Surrogate-model predictions

Task: estimate the ML-predicted r2SCAN+rVV10 result for Fm-3m Al(100) on R-3m Ba3V2O8(01-12) (remark: this method failed a lab check: work of separation).
Answer: work of separation 0.71 J/m²

Task: estimate the ML-predicted r2SCAN+rVV10 result for I41/amd Zr9S2(101) on Pm-3n Nb3Ge(100).
Answer: work of separation 3.76 J/m²

Task: estimate the ML-predicted r2SCAN+rVV10 result for Sr$_2$NI(11$\bar{2}$0)/Ca$_2$Ge(001).
Answer: work of separation 0.82 J/m²

Task: estimate the ML-predicted r2SCAN+rVV10 result for CoGa(110)/SrBi$_2$O$_4$(100) (remark: this method failed a lab check: work of separation).
Answer: work of separation 0.43 J/m²